NiBe2Te3O12 in R-3m
functional: ML-HSE06
electronic contribution to the dielectric constant: 3.66

non-crystalline BaO-doped TiO2 (12 mol% BaO)
functional: ML-r2SCAN
remark: a learned potential made the glass
dielectric constant κ (static): 28.1

Ca2MgN2(110) (I4/mmm) with a Ca(100) (Fm-3m) overlayer, fit 2
functional: ML-r2SCAN+rVV10
remark: this method failed a lab check
interface separation energy: 0.99 J/m²

CaSnO3(001) covered by CuZn(110)
functional: ML-r2SCAN+rVV10 with HSE06 band edges
n-type barrier height: 0.75 eV

GaN(11-20) (P6_3mc)/HfO2(100) (Pca2_1)
functional: ML-r2SCAN+rVV10 with HSE06 band edges
valence band offset E_v(film) − E_v(substrate): 1.65 eV

MgSrSb2 in I4/mmm
functional: ML-r2SCAN+rVV10
compression modulus: 41.1 GPa

non-crystalline B2O3/Lu2O3-doped GeO2 (4.3 mol% B2O3 and 2.7 mol% Lu2O3)
functional: ML-r2SCAN+rVV10
remark: a learned potential made the glass
energy of formation from the elements: -1.85 eV atom⁻¹

Y2AlGa in I4/mcm
functional: ML-r2SCAN
modulus of elasticity in shear: 40.2 GPa

Ca3Y3Ag3Se10 in R3
functional: ML-r2SCANh
predicted band gap: 0.37 eV

Ga5Si2 in Ibam, neutral missing silicon atom, at the Si-rich extreme
functional: ML-r2SCAN
ΔE_f: 0.58 eV

Zn2GaCr3Se8 in R-3m
functional: ML-r2SCAN and PBEsol+U
low-frequency dielectric constant: 15.3

In2PtSc2 in I4mm
functional: ML-r2SCAN
formation energy from the elements: -0.79 eV atom⁻¹

In12CoLa4 in Im-3m
functional: ML-r2SCAN
modulus of elasticity in shear: 38.4 GPa

amorphous Sb34S66
functional: ML-r2SCAN+rVV10
remark: a learned potential made the glass
energy of formation from the elements: -0.15 eV atom⁻¹

a-Hf-Y-Zr-O-N (cation ratio Hf:Y:Zr = 50:33:17, N/(N+O) = 0.26)
functional: ML-r2SCAN
remark: a learned potential made the glass
dielectric constant κ (static): 22.3

amorphous Al75Se16La9 oxide
functional: an ML model of a learned potential
ρ_mass: 3.57 g cm⁻³

Ba3TiS5(001) (I4/mcm) with a LaOF(100) (P4/nmm) overlayer
functional: ML-r2SCAN+rVV10
remark: this method failed a lab check
interface separation energy: 0.90 J/m²

Bi4PbS7 in C2/m, missing sulfur atom
functional: ML-DD-RSH-CAM
remark: further charges may be stable
(0/-1) charge transition level above the VBM: 1.28 eV

InAlP (In content 68.75%)/Al0.8125Ga0.1875As0.9375P0.0625 heterojunction grown on GaAs0.3125P0.6875(110)
functional: ML-HSE06+SOC
remark: this method failed a lab check
valence band offset E_v(first layer) − E_v(second layer): -0.04 eV

Rh4NiSi2 in R-3m
functional: ML-r2SCAN
compression modulus: 230 GPa

Ag6In4Al3Sr2 in P2/m
functional: ML-PBEsol
room-temperature resistivity: 18.7 μΩ cm

PaSi2 in I4_1/amd
functional: ML-r2SCAN
formation energy from the elements: -0.51 eV atom⁻¹

BaSnO3/Sr0.5Ca0.5Sn0.25Ti0.75O3 heterojunction grown on KTa0.75Nb0.25O3(001)
functional: an ML model of a dielectric-dependent hybrid+SOC
remark: this method failed a lab check
valence band offset E_v(first layer) − E_v(second layer): -0.56 eV

non-crystalline TeO2-doped HfO2 (22 mol% TeO2)
functional: ML-r2SCAN with HSE06's shift
remark: a learned potential made the glass; this method failed a lab check
predicted Tauc gap energy E_T: 4.21 eV

BaBe8Sb2P4 in Immm, (017) surface
functional: ML-r2SCAN+rVV10
vacuum work function: 3.94 eV

C2/m ZnV2O6(001) on Fd-3m Si(110), fit 2
functional: ML-r2SCAN+rVV10 with HSE06 band edges
valence band offset E_v(film) − E_v(substrate): -2.41 eV

non-crystalline P2O5/La2O3-doped Ga2O3 (8 mol% P2O5 and 2 mol% La2O3)
functional: ML-r2SCAN with HSE06's shift
remark: a learned potential made the glass; this method failed a lab check
predicted Tauc gap energy E_T: 3.75 eV

amorphous Hf80Co20 oxide
functional: ML-r2SCAN with HSE06's shift
remark: a learned potential made the glass; this method failed a lab check
predicted Tauc gap energy E_T: 4.43 eV

Ni2Nb in Cmcm
functional: ML-revTPSS
predicted band gap: 0.00 eV

TiNa3BaK3Cl12 in Cmc2_1
functional: ML-r2SCAN+U+rVV10
hole eff. mass: 6.7 mₑ

SnTe3 in P2_1/m, neutral missing tellurium atom, at the Te-rich extreme
functional: ML-r2SCAN+rVV10
ΔE_f: 0.43 eV

bilayer GeNI
functional: ML-r2SCAN+rVV10
remark: this method failed a lab check
separation work: 0.238 J/m²